Estimates for ideal, clean interfaces

compound, method, remark, work of separation [J/m²]
cubic tantalum nitride (100) on top of B27-TiB (101), surrogate r²SCAN+rVV10, -, 4
fluorite-type nickel disilicide (111) on top of β-Mo2N (101), surrogate r²SCAN+rVV10, -, 3.9
cubic lead sulfide (100) on top of tetragonal AgLaOS (001), surrogate r²SCAN+rVV10, -, 1.1
rutile ruthenium dioxide (101) on top of fcc palladium (100), surrogate r²SCAN+rVV10, -, 2.3
cubic Cu3Au (100) on top of hexagonal titanium (0001), surrogate r²SCAN+rVV10, -, 4.3
cubic PdCu3 (100) on top of orthorhombic distrontium germanide (001), surrogate r²SCAN+rVV10, this method failed a lab check: work of separation, 2
cubic rubidium hydride (100) on top of tetragonal PZT 50/50 (110) [perovskite (100)], surrogate r²SCAN+rVV10, -, 1.7
I4/mmm TiGa3(112) on Fm-3m Au(110), surrogate r²SCAN+rVV10, -, 2.3
P63/mmc Pt2Si3(10-10) on Fm-3m Ca(100), surrogate r²SCAN+rVV10, -, 2.6
L12 HfIr3 (111) on top of tetragonal molybdenum dioxide (101), surrogate r²SCAN+rVV10, -, 3.4
orthorhombic PtGeSe (100) on top of rock-salt magnesium oxide (100), surrogate r²SCAN+rVV10, -, 0.6
cubic germanium (111) on top of orthorhombic antiperovskite Sr3SiO (001), surrogate r²SCAN+rVV10, -, 1.6
bcc sodium (100) on top of tetragonal cadmium tin phosphide (100), surrogate r²SCAN+rVV10, this method failed a lab check: work of separation, 1.3
hexagonal magnesium (10-10) on top of cementite-type Cr3C (001), surrogate r²SCAN+rVV10, -, 3.1
zirconium (0001) in contact with sodium chloride (001), surrogate r²SCAN+rVV10, this method failed a lab check: a work of adhesion's change between two substrates, 0.6
monoclinic Ag2SiS3 (001) on top of tetragonal Ag2BaGeS4 (001), surrogate r²SCAN+rVV10, -, 0.6
cubic aluminum arsenide (100) on top of cubic lead sulfide (100), surrogate r²SCAN+rVV10, -, 1.1
tetragonal lanthanum copper oxysulfide (001) on top of cubic silver chloride (100), surrogate r²SCAN+rVV10, -, 1.2
cubic lanthanum (110) on top of cubic yttrium monoselenide (100), surrogate r²SCAN+rVV10, -, 1.2
Pm-3m NbIr3(111) on Pm-3m ZrIr3(111), surrogate r²SCAN+rVV10, -, 6.2
P21212 Pd7Se4(100) on P63/mmc LiO(10-10), surrogate r²SCAN+rVV10, this method failed a lab check: work of separation, 0.6
tetragonal pentamolybdenum trisilicide (110) on top of body-centered tetragonal indium (001), surrogate r²SCAN+rVV10, -, 2.4
cubic sodium selenide (111) on top of trigonal zirconium disulfide (0001), surrogate r²SCAN+rVV10, -, 0.3
cubic titanium carbide (100) on top of tantalum nitride (10-10) (P-62m), surrogate r²SCAN+rVV10, -, 2.8